Machine-learning estimates, not calculations

With ML-predicted HSE06, we obtain for vacancy-assisted diffusion of substitutional titanium on carbon sites in 3C-silicon carbide (q = -1) a migration barrier of 4.75 eV. With ML-estimated HSE06, we obtain for Se on O's site next to interstitial H in ZrSiO4 (space group I41/amd) (remark: shallow levels aren't counted) a transition level (−1/+1) above Ev of 4.69 eV. Calculations on a complex of lanthanum on the germanium site and gallium on the germanium site in alpha-quartz germanium dioxide with estimated HSE06 yield a binding energy of the complex (Fermi level at the host's own trapped hole's level, energy released on pairing) of 0.51 eV. Calculations on migration of the phosphorus interstitial in polar orthorhombic hafnium oxide (q = +1) with surrogate r2SCAN yield a migration barrier of 1.08 eV. Calculations on a complex of cadmium on the silicon site and beryllium on the silicon site in alpha-quartz silica (space group P3221, no. 154) with ML-HSE06 yield a binding energy of the complex ((Be_Si–Cd_Si) (q = -3) formed from Be_Si (q = -1) + Cd_Si (q = -2), energy released on pairing) of -0.79 eV. With ML-r2SCAN, we obtain for migration of the cobalt interstitial in monoclinic zirconia (q = +2) a migration barrier of 3.14 eV. With ML-predicted HSE06, we obtain for a complex of an interstitial carbon atom and silicon on the yttrium site in cubic yttrium oxide (space group Ia-3, no. 206) a binding energy of the complex (EF = Ev + Eg/2, energy released on pairing) of 1.79 eV. Calculations on Li on Al's site next to Nb on Al's site in rhombohedral LaAlO3 (space group R-3c) with surrogate HSE06 (remark: shallow levels aren't counted) yield a donor level (0/+1) above Ev of 0.62 eV. Calculations on a complex of phosphorus on the nitrogen site and magnesium on the aluminum site in w-aluminum nitride with estimated HSE06 yield a binding energy of the complex (n-type limit, EF = Ec, energy released on pairing) of -0.16 eV. With surrogate HSE06, we obtain for Ag on Ti's site next to F on O's site in tetragonal SrTiO3 (space group I4/mcm) (remark: shallow levels aren't counted) a transition level (−2/0) above Ev of 1.28 eV. Calculations on Se on Si's site next to interstitial Li in diamond cubic Si (space group Fd-3m) with estimated HSE06 yield a binding energy of the complex (neutral pair from neutral constituents, energy released on pairing) of 0.54 eV. With ML-predicted HSE06, we obtain for a complex of a substitutional phosphorus atom and a substitutional lithium atom in C (carbon) (space group Fd-3m, no. 227) a binding energy of the complex ((Li_C–P_C) (q = -2) formed from Li_C (q = -3) + P_C (q = +1), energy released on pairing) of 3.06 eV.